Rough figures, taken from calculations and perturbed at random.

At the approximate r²SCAN+rVV10 level, the W_sep for F-43m GaAs(110) on Pn-3m SiC2N4(110) is 0.56 J/m².
Approximate HSE06 hybrid DFT | a complex of a N atom occupying an O lattice site and a Sn atom occupying a Hf lattice site in monoclinic hafnium oxide (P21/c) | association energy for Fermi energy at mid-gap (positive = bound) | about 0.3 eV
For the interfacial segregation energy relative to bulk GaSb for the InAs/GaSb(001) heterostructure with an interfacial Sb atom replaced by P (1.33×10¹⁴ per cm²), the approximate HSE06 hybrid DFT value is -0.13 eV.
With exchange and correlation described by approximate r²SCAN with HSE06 band edges, the E_c − E_F at the interface for Pt deposited on β-Ga2O3(-201) (remark: this method failed its lab check) is about 1.2 eV.
Result for a Σ5(310) grain boundary in Mo with C in hole 1 and C in hole 3 and S for its roomy atom and S for its tight atom, in a 3-fold cell, approximate r2SCAN meta-GGA level, energy of segregation per defect: about -1.0 eV.
For RuZn3 deposited on β-Ga2O3(100) (remark: this method failed its lab check), we find the approximate r²SCAN with HSE06 band edges E_F − E_v at the interface to be 4.40 eV.
For reference, the approximate r²SCAN+rVV10 with HSE06 band edges conduction band lineup (MoTeS measured from Mo0.75W0.25S2) for a MoTeS/Mo0.75W0.25S2 van der Waals heterostructure is about -0.50 eV.
As for Bi substituting for Ge or Si at the Si/Si0.75Ge0.25(001) interface (1.66×10¹⁴ per cm²) (remark: the alloy is an ordered stand-in), the energy of transfer from bulk Si0.75Ge0.25 to bulk silicon with approximate r2SCAN meta-GGA comes out at 0.1 eV.
Q: What is the approximate HSE06 hybrid DFT ΔE_m ([0 0 1] direction) for interstitial In (In_i) diffusion in zircon-type ZrSiO4 (triply positive)? A: about 0.7 eV.
The activation barrier for 3D migration (upper bound) obtained with approximate r2SCAN meta-GGA for Co migration by the interstitial mechanism in Al2O3 (C2/m, θ-phase, charge 0, unpaired electrons: 1) is 2.76 eV.
Approximate HSE06 hybrid DFT interfacial segregation energy relative to bulk GaN for Si_Al or Si_Ga at the Al0.25Ga0.75N/GaN(0001) interface (2.85×10¹⁴ per cm²): about 0.1 eV.
In the approximate r2SCAN meta-GGA description of crystalline MoC on amorphous Al2O3, interfacial oxygen 2 nm⁻² (remark: a learned potential made the glass), the unrelaxed W_ad is about 2.2 J/m².
For Be_Ge or Be_Si at the Ge/Si(110) interface (0.8×10¹⁴ per cm²), the E(impurity at interface) − E(impurity in bulk Ge) expected from approximate r2SCAN meta-GGA is about 0.1 eV.
The value we adopt for the approximate r2SCAN meta-GGA association energy for F_O (q = +1) + H_i (q = +1) → (F_O-H_i) (q = +2) (positive = bound) of a complex of a F atom occupying an O lattice site and a H interstitial in rhombohedral lanthanum aluminate (R-3c) is about -0.16 eV.
Estimated energy of segregation per defect for the Ru (10-11) GB + C interstitial (site #1) (approximate LDA (Quantum ESPRESSO, on a learned potential's structure, mesh ang: 32)): -0.7 eV.
